Surrogate-model predictions

The Zr–Na complex (Zr_Hf–Na_i) in monoclinic hafnium oxide was studied in ML-predicted HSE06 (remark: shallow levels aren't counted), where its transition level above valence band (0/-1) equals 5.45 eV.
Within ML-estimated HSE06, the Au–H complex (Au_C–H_i) in carbon (Fd-3m, #227) (remark: shallow levels aren't counted) is found to have a transition level above valence band (+1/0) of 0.77 eV.
Within ML-predicted HSE06, the Ti–vacancy complex (Ti_Ga–V_O) in IGZO (P2/m, #10) (an ordered alloy) (remark: shallow levels aren't counted) is found to have a transition level above valence band (+3/+1) of 2.3 eV.
Within ML-HSE06, the Ag–Fe complex (Ag_Cd–Fe_Cd) in cadmium telluride (remark: shallow levels aren't counted) is found to have a transition level above valence band (0/-1) of 0.34 eV.
Within surrogate HSE06, the Mn–F complex (Mn_La–F_i) in A-type lanthanum oxide (remark: shallow levels aren't counted) is found to have a transition level above valence band (+2/+1) of 0.47 eV.
The Mg–Y complex (Mg_Sn–Y_Sn) in rutile tin dioxide (P42/mnm, #136) was studied in ML-estimated HSE06 (remark: shallow levels aren't counted), where its transition level above valence band (+1/0) equals 0.36 eV.
Be on Zr's site next to interstitial H in monoclinic ZrO2 (P21/c) was studied in ML-predicted HSE06 (remark: shallow levels aren't counted), where its transition level above valence band (-1/-3) equals 4.67 eV.
Within ML-HSE06, La on Al's site next to Sn on Al's site in wurtzite AlN (P63mc) (remark: shallow levels aren't counted) is found to have a transition level above valence band (+2/+1) of 0.14 eV.
Within estimated HSE06, the Si–vacancy complex (Si_Ga–V_Ga) in gallium nitride (remark: shallow levels aren't counted) is found to have a transition level above valence band (0/-1) of 1.49 eV.
The Na–Nb complex (Na_Al–Nb_Al) in α-alumina (R-3c, #167) was studied in estimated HSE06 (remark: shallow levels aren't counted), where its transition level above valence band (+1/0) equals 0.75 eV.
Within estimated HSE06, Ca on La's site next to interstitial Li in rhombohedral LaAlO3 (R-3c) (remark: shallow levels aren't counted) is found to have a transition level above valence band (+1/0) of 0.15 eV.
Si on B's site next to interstitial Li in BN (F-43m) was studied in ML-HSE06 (remark: shallow levels aren't counted), where its transition level above valence band (+2/0) equals 4.05 eV.
Within surrogate HSE06, the Ca–W complex (Ca_W–W_S) in 2H-tungsten disulfide (remark: shallow levels aren't counted) is found to have a transition level above valence band (0/-1) of 0.52 eV.
Within estimated HSE06, B on Si's site next to Ba on Si's site in alpha-quartz SiO2 (P3221) (remark: shallow levels aren't counted) is found to have a transition level above valence band (+2/+1) of 0.17 eV.
N on F's site next to a vacancy of F in CaF2 (Fm-3m) was studied in estimated HSE06 (remark: shallow levels aren't counted), where its transition level above valence band (+1/0) equals 3.12 eV.
Within estimated HSE06, the S–Sb complex (S_N–Sb_Si) in disilicon dinitride oxide (Cmc21, #36) (remark: shallow levels aren't counted) is found to have a transition level above valence band (0/-2) of 5.28 eV.